# Learned estimates of DFT results for real and hypothetical materials (not simulated directly)

When vacancy-mediated Te self-diffusion in Hf4O10Te (#2) (ion charge: 3, path: the easiest) is calculated with ML-r²SCAN on a learned potential's paths, the migration barrier is 2.45 eV.

When vacancy-mediated O self-diffusion in La4Zr3O12 (lanthanum zirconium oxide) (#2) (ion charge: -2, path: the easiest) is calculated with ML-HSE06 on a learned potential's paths, the migration barrier is 0.72 eV.

We ran ML-r²SCAN on a learned potential's paths on Ni migration by the vacancy mechanism in Ni2CoGe (F-43m) (path: the easiest) and found that its migration barrier is 0.93 eV.

We ran ML-r²SCAN on a learned potential's paths on vacancy-mediated O self-diffusion in Gd3Y5O12 (gadolinium yttrium oxide) (#230) (ion charge: -2, path: the easiest) and found that its migration barrier is 0.55 eV.

When vacancy-mediated Cu self-diffusion in PbCu2O2 (lead copper oxide) (#141) (ion charge: 1, path: the easiest) is calculated with ML-r²SCAN on a learned potential's paths, the migration barrier is 0.74 eV.

We ran ML-r²SCAN on a learned potential's paths on vacancy-mediated O self-diffusion in tantala (#15) (ion charge: -2, path: the easiest) and found that its migration barrier is 1.32 eV.

When O migration by the interstitial mechanism in Cd3BiO (Pm-3m) (path: the easiest) is calculated with ML-r²SCAN+rVV10 on a learned potential's paths, the migration barrier is 0.65 eV.

We ran ML-r²SCAN+rVV10 on a learned potential's paths on migration of the S interstitial in BiIn3S6 (bismuth indium sulfide) (#166) (path: the easiest) and found that its migration barrier is 0.70 eV.

When Mg migration by the interstitial mechanism in MgMoO4 (I41/a) (charge: 2, path: the easiest) is calculated with ML-r²SCAN on a learned potential's paths, the migration barrier is 0.72 eV.

When vacancy-mediated Sr self-diffusion in stronadelphite (S-FAP) (ion charge: 2, path: the easiest) is calculated with ML-r²SCAN on a learned potential's paths, the migration barrier is 1.75 eV.

When vacancy-mediated Mg self-diffusion in magnesium tungsten oxide (#13) (ion charge: 2, path: the easiest) is calculated with ML-HSE06 on a learned potential's paths, the migration barrier is 1.62 eV.

We ran ML-HSE06 on a learned potential's paths on vacancy-mediated Li self-diffusion in Ca2F14FeLi2U (#150) (ion charge: 1, path: the easiest) and found that its migration barrier is 0.77 eV.

We ran ML-HSE06 on a learned potential's paths on vacancy-mediated F self-diffusion in F6OSr4 (#186) (ion charge: -1, path: the easiest) and found that its migration barrier is 0.44 eV.

We ran ML-r²SCAN on a learned potential's paths on O migration by the vacancy mechanism in Pb4SnNa3O12 (I4mm) (charge: -2, path: the easiest) and found that its migration barrier is 0.84 eV.

We ran ML-r²SCAN on a learned potential's paths on vacancy-mediated O self-diffusion in CuOSi (#1) (path: the easiest) and found that its migration barrier is 1.14 eV.

We ran ML-HSE06 on a learned potential's paths on vacancy-mediated H self-diffusion in manganese dihydride (#166) (ion charge: -1, path: the easiest) and found that its migration barrier is 0.47 eV.

We ran ML-r²SCAN+rVV10 on a learned potential's paths on vacancy-mediated Sb self-diffusion in Sb4Te3 (#166) (path: the easiest) and found that its migration barrier is 1.27 eV.

We ran ML-HSE06 on a learned potential's paths on vacancy-mediated Ca self-diffusion in Ca3Ga3Ge2O14Sb (#150) (ion charge: 2, path: the easiest) and found that its migration barrier is 1.51 eV.

When migration of the Pd interstitial in intermetallic BaSrBi2Pd4 (#107) (path: the easiest) is calculated with ML-r²SCAN on a learned potential's paths, the migration barrier is 0.39 eV.

We ran ML-r²SCAN on a learned potential's paths on migration of the Y interstitial in Y5Pt2S12 (yttrium platinum sulfide) (#12) (ion charge: 3, path: the easiest) and found that its migration barrier is 1.61 eV.

We ran ML-r²SCAN on a learned potential's paths on vacancy-mediated O self-diffusion in gallium niobate (#18) (ion charge: -2, path: the easiest) and found that its migration barrier is 1.02 eV.

We ran ML-r²SCAN on a learned potential's paths on migration of the S interstitial in ordered ZnSe0.75S0.25 (#215) (path: the easiest) and found that its migration barrier is 0.56 eV.

We ran ML-r²SCAN on a learned potential's paths on migration of the Zn interstitial in Ge6N2Zn9Zr3 (#8) (path: the easiest) and found that its migration barrier is 0.41 eV.

We ran ML-r²SCAN+U on a learned potential's paths on migration of the O interstitial in Sr2MnO4 (strontium manganese oxide) (#142) (path: the easiest) and found that its migration barrier is 1.02 eV.

We ran ML-HSE06 on a learned potential's paths on vacancy-mediated Cd self-diffusion in ordered CdTe0.75Se0.25 (#215) (ion charge: 2, path: the easiest) and found that its migration barrier is 0.92 eV.

We ran ML-r²SCAN on a learned potential's paths on vacancy-mediated O self-diffusion in ordered Ti0.25Zr0.75O2 (#2) (ion charge: -2, path: the easiest) and found that its migration barrier is 0.77 eV.

We ran ML-HSE06 on a learned potential's paths on vacancy-mediated Li self-diffusion in Li2NiO6Te (#163) (ion charge: 3, path: the easiest) and found that its migration barrier is 0.94 eV.

When K migration by the vacancy mechanism in KNa7Pb2O7 (P21/c) (charge: 2, path: the easiest) is calculated with ML-r²SCAN on a learned potential's paths, the migration barrier is 0.99 eV.

We ran ML-r²SCAN+U on a learned potential's paths on O migration by the vacancy mechanism in KCa6V2O12 (C2/m) (charge: -2, path: the easiest) and found that its migration barrier is 0.91 eV.

We ran ML-HSE06 on a learned potential's paths on vacancy-mediated Pb self-diffusion in PbBi2O4 (lead bismuth oxide) (#166) (ion charge: 2, path: the easiest) and found that its migration barrier is 1.55 eV.

When vacancy-mediated Cd self-diffusion in Al2Ba3CdMg9O16 (#8) (ion charge: 2, path: the easiest) is calculated with ML-r²SCAN on a learned potential's paths, the migration barrier is 2.04 eV.

When migration of the B interstitial in titanium diboride (#191) (path: the easiest) is calculated with ML-r²SCAN on a learned potential's paths, the migration barrier is 0.52 eV.